{"compound": "Ba7CaPt12Au4 intermetallic", "space_group": "C2/m", "method": "ML-r²SCAN", "R(650 nm) [%]": 49.8}
{"compound": "strontium barium silicide (SrBa3Si2)", "space_group": "P6/mmm", "method": "ML-r²SCAN", "average volume per atom [Å³ per atom]": 38.2}
{"compound": "F-43m BeTe(100) on F-43m AlSb(110)", "method": "ML-r2SCAN+rVV10", "shortest distance across the interface [Å]": 2.37}
{"compound": "ZrTa3Re4", "space_group": "P-62m", "method": "ML-r²SCAN", "largest principal plasma frequency [eV]": 4.72}
{"compound": "LiCa2Mg2ScN4", "space_group": "P2_1/c", "method": "ML-r²SCAN", "E_coh [eV atom⁻¹]": 4.35}
{"compound": "ZrTaSe", "space_group": "P4/nmm", "method": "ML-r2SCAN+rVV10", "best-axis ρλ [×10⁻¹⁶ Ω m²]": 12.4}
{"compound": "Zr4Sc3MnNiIr7", "space_group": "P3m1", "method": "ML-r²SCAN", "E_form (SOC) [eV atom⁻¹]": -0.87}
{"compound": "Sc2PdGa3 intermetallic", "space_group": "R-3m", "method": "ML-r²SCAN", "absorptive part of the interband relative permittivity at 1 eV": 27.9}